Machine-learning estimates, not calculations

surrogate r²SCAN+rVV10 run on tetragonal Ca₄Sb₂O(001) covered by cubic Au(100) (remark: this method failed a lab check: work of separation) finished: ideal work of separation (W_sep) = 1.47 J/m²